KClO4 (space group I4_1/a) / ML-r²SCAN / E_b (electron polaron): 161 meV
Ba2Pd3AuSb4 (space group P-4m2) / ML-r2SCAN+rVV10 / elastic tensor component C33: 117 GPa